Estimates, from a fitted model

For each compound: ML-estimated point of fusion [kelvin]; ML-estimated Young modulus [GPa]; ML-estimated enthalpy of formation [eV/atom]; ML-estimated shear modulus [gigapascals]; ML-estimated θ_D [K]
SmMn2Al10 = 1400, 163, -0.29, 66, 490
silicon monotelluride = 1000, 48.8, -0.15, 18.9, 220
Sr0.5Ba0.5F2 = 1500, 72, -4.20, 28.4, 310
SnZn = 460, 51, -0.02, 18.5, 200
ScRb3Br6 = 950, 18.3, -2.04, 7.1, 140
Zr2CaCl10 = 730, 21.1, -2.22, 8.2, 190
TbRb3Cl6 = 1100, 19.8, -2.42, 7.7, 160
TeAs2 = 790, 65, -0.06, 25.1, 220